Rough figures, taken from calculations and perturbed at random

Crystal	Space group	System	Functional	Result
monoclinic HfO₂	P2₁/c	titanium–tin defect pair (Ti_Hf–Sn_Hf)	approximate HSE06	complex binding energy (Fermi energy at mid-gap, isolated defects minus complex) 0.11 eV
m-ZrO₂	-	niobium–calcium defect pair (Nb_Zr–Ca_Zr)	approximate HSE06	complex binding energy (Fermi energy at the conduction band edge, isolated defects minus complex) -0.56 eV
sapphire (Al₂O₃)	-	vacancy–chlorine defect pair (V_O–Cl_O)	approximate HSE06	complex binding energy (Cl_O⁺¹ + V_O⁻¹ ⇌ (Cl_O-V_O)⁰, isolated defects minus complex) 1.61 eV